Neural-network predictions for possibly hypothetical materials (not simulated directly):

Within ML-r2SCAN, BaSr3Si4O12 (space group C2) is found to have a maximum phonon gap of 141 cm⁻¹.
Na2PdS2 (space group Immm) was studied in ML-r2SCAN, where its net magnetization equals 0.00 μ_B/atom.
Ba3BiV2O8 (space group P-3m1) was studied in ML-r²SCAN+U, where its hole effective mass along the c axis equals 6 m_e.
Within ML-r2SCAN, Ti9V3GaAs3 (space group P-3m1) is found to have an interband ε2 at 5 eV of 9.
CeMnSi2 (space group Cmcm) was studied in ML-r2SCAN, where its fractional change in magnetic moment per fractional change in volume equals 1.1.
SrTiGeO5 (space group P-4m2) was studied in ML-r2SCAN, where its averaged LO-phonon energy ELO equals 69 meV.
Within ML-r2SCAN, Gd3Ge3Br2ClF12 (space group P3) is found to have a net magnetization of 0.53 μ_B/atom.
Within ML-r²SCAN+rVV10, Na2AgF3 (space group P-3m1) is found to have a theoretical density of 4.5 g cm⁻³.